PdFeHf₂Sb₂ [I4̄2d]
functional: ML-r2SCAN meta-GGA
electronic permittivity by r2SCAN: 18.1

Sn₃Ni₃Ge₄Se₈S₂ [C2]
functional: ML-r2SCANh
electronic permittivity: 16.1

Ba6NdTlGe3O11 [P-1]
functional: ML-HSE06 hybrid DFT
electronic permittivity: 4.16

W₂TaBiO₁₀ [Amm2]
functional: ML-r2SCAN meta-GGA
electronic permittivity: 5.31

MnCaTeO₅ [C2/c]
functional: ML-HSE06 hybrid DFT
electronic permittivity: 3.47

HgO [P3₁21]
functional: ML-HSEsol
electronic permittivity: 5.13

SnCu₂TeS₂ [P1̄]
functional: ML-r2SCAN meta-GGA
electronic permittivity by r2SCAN: 13.7

Sn₃CuCo₃B₆O₁₉ [R3̄]
functional: ML-r2SCAN meta-GGA
electronic permittivity by r2SCAN: 4.12

BaCa2Si2O7 [Pmn21]
functional: ML-r2SCAN meta-GGA
electronic permittivity: 2.93

Ni₂CaO₄ [I4₁/a]
functional: ML-HSE06 hybrid DFT
electronic permittivity: 5.57

TiNi₄Ge₃O₁₂ [R3̄]
functional: ML-HSE06 hybrid DFT
electronic permittivity: 4.42

Nb₄Tm₂SiSe₈S₃ [P3̄]
functional: ML-r2SCAN meta-GGA
electronic permittivity by r2SCAN: 11.4